Values estimated by a neural network for known or invented materials (not first-principles results)

formula & symmetry & case & theory & remark & result \\
\hline
K3NdP2S8 & P21/c & (20-1) surface & ML-r²SCAN+rVV10 & - & surface energy σ 0.29 J/m2 \\
cubic Be$_4$WO$_7$ & F$\bar{4}$3m, #216 & - & ML-HSEsol & without LO-TO splitting & ω$_{max}$(Γ) 1000 cm⁻¹ \\
Ta(100)/YB$_{12}$(100) junction & - & - & ML-r²SCAN+rVV10 & this method failed a lab check & work of separation 5.40 J/m2 \\
amorphous La58Cr42 oxide & - & - & ML-r²SCAN+rVV10 & a learned potential made the glass & ρ 5.65 g cm⁻³ \\
rhombohedral RbYS$_2$ & R$\bar{3}$m, #166 & arsenic dopant on a sulfur site & ML-HSE06 hybrid DFT & further charges may be stable & E(0/-) - E$_{VBM}$ 1.43 eV \\
amorphous silicon lanthanum oxynitride (Si$_{0.62}$La$_{0.38}$O$_{1.294}$N$_{0.344}$) & - & - & ML-r2SCAN meta-GGA & a learned potential made the glass & formation energy per atom -2.83 eV per atom \\
SrMg6MnO8 & P4/mmm & - & ML-r²SCAN+U & - & enthalpy of formation -2.79 eV per atom \\
Sr2NiF6 & I4/mmm & - & ML-r²SCAN+U & without LO-TO splitting & ω$_{max}$(Γ) 520 cm⁻¹ \\